None of the values below was calculated or measured; each is a machine-learned estimate of what the named method would yield. Some random noise has been added.

The value we adopt for the surrogate HSE06 defect-pair binding energy of a vacancy left by a missing As atom adjacent to Sb at a site normally held by Ga in zinc-blende GaAs (remark: all defects neutral) is 2.82 eV.
For one Al atom in place of a host Si atom and an extra W atom between lattice sites side by side in SiGe (F-43m), the pair binding energy (energy of the isolated neutral defects minus that of the neutral pair) expected from surrogate HSE06 is 1.5 eV.
Going by surrogate r2SCAN, the interface segregation energy (lowest-energy interface site minus semiconductor bulk site) for the VNi2/Ge(001) interface with an extra Cl atom between lattice sites (remark: an idealized interface) should be -2.24 eV.
For reference, the surrogate r2SCAN+rVV10 relaxed separation energy per unit area for a film of Na(110) on Si-ended FeSi-type CoSi(111) with 8.3e14 Cl atoms per square centimetre at the interface (remark: this method has passed no lab check, and failed one on pairs that react) is about 1.5 J/m2.
Checked the surrogate HSE06 pairwise binding energy for the 1NN complex of a single Pd interstitial with interstitial Mo in β-Ga2O3 (remark: all defects neutral) and got about 0.94 eV.
Surrogate r2SCAN+rVV10 work of separation (relaxed separated slabs minus the joined interface, per unit area, with the impurity on its preferred side) for an overlayer of Ag(111) on B-ended CuAl2-type W2B(001) with 0.69 ML of Mg at the buried interface (remark: this method has passed no lab check, and failed one on pairs that react): about 2.5 J/m2.
If surrogate HSE06 is used for the Ba_Si substitutional defect in the first coordination shell of a single In atom replacing Si in silicon, the resulting binding energy (drop in energy from two distant neutral defects to one neutral pair) is 0.5 eV.
Turning to CuPd(110)/rutile-type MgF2(101) with an amount of S equivalent to 0.12 ML between film and substrate (remark: this method failed a lab check: a work of adhesion's change between two substrates), the surrogate r2SCAN+rVV10 interfacial work of separation (both surfaces relaxed, impurity retained by the one that binds it more strongly) amounts to 0.6 J/m2.
The predicted attachment energy (one extra neutral interstitial joining a neutral cluster, positive if bound) for an interstitial Cl atom held at a dopant-vacancy complex of composition In3V in germanium, using surrogate HSE06, is 3.32 eV.
The predicted trapping energy (energy released when the neutral cluster binds one more neutral interstitial) for a dopant-vacancy complex of composition Be2V in Si with the Mo_i defect attached, using surrogate HSE06, is about 2.4 eV.
According to surrogate HSE06, the binding energy (energy released when two neutral defects form a neutral pair) for a single Te atom replacing Si in the first coordination shell of Nb occupying one Si site in silicon equals 1.4 eV.
When rock salt-type ZrC(110) coated with Mo(110), with an amount of C equivalent to 1/4 ML at the boundary (remark: not checked against measurements) is treated with surrogate r2SCAN, the relaxed work of adhesion is 3.35 J/m².
The surrogate HSE06 number for the pair binding energy (energy of the isolated neutral defects minus that of the neutral pair) of the nearest-neighbour configuration of Mn on a host lattice site and the Fe interstitial in Ge (Fd-3m) is 2.2 eV.
With the surrogate HSE06 functional, the cumulative binding energy for a dopant-vacancy complex of composition SePV in germanium (remark: all defects neutral) works out to 3.7 eV.
Entry for Zn substituting for Si at the Si(110) face beneath a layer of Yb (remark: an idealized interface): surrogate r2SCAN dopant segregation energy = about -2.2 eV.
The table lists the surrogate HSE06 pair dissociation energy (energy needed to split the neutral pair into isolated neutral defects) for a pair of adjacent defects in Sc2O3 (Ia-3) comprising an extra Co atom between lattice sites and the Pt_Sc substitutional defect as 1.42 eV.
